Ti3Ge7TcSiF32 (Cm) by ML-r²SCAN+rVV10 shifted to the HSE06 gap => direct optical absorption coefficient α at λ = 589 nm 0.0 per μm
C24H10Cl4S2 (C2/c) by ML-r²SCAN+rVV10 => estimated smallest direct gap 2.06 eV